Machine-learning estimates, not calculations

{"compound": "P63/mmc Sm(0001) on Pm-3n Nb3Au(100)", "method": "estimated r2SCAN+rVV10", "separation work [J/m²]": 3.16}
{"compound": "Fm-3m LaH2(111) on Cmcm ZrTe5(010)", "method": "estimated r2SCAN+rVV10", "separation work [J/m²]": 1.52}